Estimated by a model fitted to DFT

CrB (111)/VN (100) stack by ML-estimated r2SCAN+rVV10 -> work of separation 2.2 J/m²
Co2FeAl (111)/Nb3Se4 (11-20) stack by ML-estimated r2SCAN+rVV10 -> work of separation 2.01 J/m²
MnAl (001)/InF3 (11-20) stack by ML-estimated r2SCAN+rVV10 (remark: this method failed a lab check: work of separation) -> work of separation 2.28 J/m²
P21/c NdSe2(10-2) on Pnnm CaBr2(100) by ML-estimated r2SCAN+rVV10 -> work of separation 0.5 J/m²
Hf2Ge (211)/MgCl2 (0001) stack by ML-estimated r2SCAN+rVV10 (remark: this method failed a lab check: work of separation) -> work of separation 0.18 J/m²
YGe3 (021)/CrSb (0001) stack by ML-estimated r2SCAN+rVV10 -> work of separation 1.9 J/m²
P41212 Ti5Si4(001) on P4/mmm TiAlN2(110) [rock salt (100)] by ML-estimated r2SCAN+rVV10 -> work of separation 2.47 J/m²
Ni3C (01-12)/Na (110) stack by ML-estimated r2SCAN+rVV10 -> work of separation 1.71 J/m²
Ti2GaN (0001)/YF3 (010) stack by ML-estimated r2SCAN+rVV10 (remark: this method failed a lab check: work of separation) -> work of separation 1 J/m²
MgPd (110)/Na3OCl (100) stack by ML-estimated r2SCAN+rVV10 (remark: this method failed a lab check: work of separation) -> work of separation 1.31 J/m²
MnPt (101)/TiO2 (101) (P42/mnm) stack by ML-estimated r2SCAN+rVV10 (remark: this method failed a lab check: work of separation) -> work of separation 1.78 J/m²
Sn (100)/WC (10-11) stack by ML-estimated r2SCAN+rVV10 -> work of separation 2.69 J/m²